glassy Fe0.75Si0.15B0.1 by ML-DFT-r2SCAN (remark: a learned potential made the glass; the modulus is about 15% above a fully relaxed glass's) → Young's modulus 163 GPa